Estimated by a model fitted to DFT

crystal & system & theory & result \\
\hline
α-Al2O3 & Zr–Cl complex (Zr_{Al}–Cl_{i}) & ML-estimated hybrid DFT (HSE06) & binding energy Eb for neutral pair from neutral constituents (positive = bound) 3.1 eV \\
monoclinic HfO2 & O–Te complex (O_{Hf}–Te_{O}) & ML-estimated hybrid DFT (HSE06) & binding energy Eb for (O_{Hf}-Te_{O})^0 from O_{Hf}^0 + Te_{O}^0 (positive = bound) 3.03 eV \\